Within ML-r2SCAN on a learned potential's paths, O vacancy diffusion in O3W in #194 (path: the easiest) is found to have a diffusion energy barrier of 0.77 eV.